Machine-learning estimates for real and hypothetical materials (not first-principles results)

[ML-HSE06] Mg10Mn3Zn5Ni2O20 (space group P-1, triclinic): estimated energy gap = 3.20 eV
[ML-DD-RSH-CAM] CaF2 (space group Fm-3m), Sc on Ca's site (remark: further charges may be stable): charge-state transition level (1+/0) referenced to the VBM = 8.97 eV
[ML-HSE06] BC2As (space group I-42d, tetragonal), (211) surface, from the bulk band edges: E_vac − E_VBM = 5.96 eV
[ML-r2SCAN] amorphous SiO2/HfO2 interface modified by an oxide layer of 50 at.% Dy and 50 at.% Ta on a cation basis (remark: a learned potential made the glass; this method failed a lab check; the HfO2 is largely crystalline): Vth change = -0.175 V
[ML-r2SCAN] Mg3Zr6Ti3Pt2 (space group P42nm, tetragonal): shear modulus G = 43.0 GPa
[an ML model of the study of adsorption in HSE06 (starting from r²SCAN+rVV10's structures)] Ti4GeAu3O4 (space group P-6m2), (10-13) surface: adsorption energy E_ads of S at the HSE06 level = -1.78 eV
[an ML model of a dielectric-dependent hybrid + spin-orbit coupling] β-In0.5Ga1.5O3/β-AlGaO3 on β-Al2O3(001) (remark: this method failed a lab check): valence band offset ΔE_v (positive if lower in β-AlGaO3) = 0.37 eV
[ML-r2SCAN] MnNi3 (space group P3m1, trigonal), (0001) surface: work function φ = 4.81 eV
[ML-r²SCAN+rVV10 with HSE06 band edges] AgYTe2 (100) (P-421m) on ZnCN2 (110) (I-42d): valence band offset ΔE_v (positive if lower in ZnCN2) = 1.92 eV
[ML-r2SCAN] Nb3W (space group P-3m1, trigonal): bulk elastic modulus = 206 GPa
[ML-HSE06] RaSrInNbO6 (space group P-1, triclinic): estimated energy gap = 5.24 eV
[ML-r2SCAN] Ag5Sb3 (space group Cmmm, orthorhombic), one antimony and one silver atom with their lattice sites swapped, charge: 0: antisite pair formation energy (nearby sites) = 0.68 eV